Rough figures, taken from calculations and perturbed at random.

In the approximate HSE description of the Si0.75Ge0.25/Si(110) heterojunction with H incorporated interstitially at the interface (1.19×10¹⁴ per cm²) (remark: the alloy is an ordered stand-in), the segregation energy (from the interior of Si) is -0.06 eV.
Within the approximate r²SCAN approximation, the segregation energy (from the interior of Si0.5Ge0.5) for As incorporated on Ge or Si sites at the boundary between the Si0.5Ge0.5 layer and the underlying Si(111) (0.65×10¹⁴ per cm²) (remark: the alloy is an ordered stand-in) takes the value -0.03 eV.
For a system consisting of Sc_Al or Sc_Ga at the AlN/GaN(0001) interface (0.71×10¹⁴ per cm²), the approximate r²SCAN segregation energy (from the interior of GaN) is about -0.23 eV.
The approximate HSE number for the segregation energy (from the interior of In0.25Ga0.75As) of Al_Ga or Al_In at the In0.25Ga0.75As/GaAs(001) interface (1.56×10¹⁴ per cm²) is 0.02 eV.
The segregation energy (from the interior of GaN) obtained with approximate r²SCAN for Cl as an interstitial at the interface of In0.25Ga0.75N on GaN(0001) (2.85×10¹⁴ per cm²) is about -1.22 eV.
The approximate HSE value of the segregation energy (from the interior of Si) for Ga incorporated on Ge or Si sites at the boundary between the Si0.75Ge0.25 layer and the underlying Si(001) (1.69×10¹⁴ per cm²) (remark: the alloy is an ordered stand-in) is about -0.1 eV.
What does approximate HSE give for the segregation energy (from the interior of In0.5Ga0.5As) of Bi_As at the In0.5Al0.5As/In0.5Ga0.5As(001) interface (1.44×10¹⁴ per cm²)? 0.03 eV.
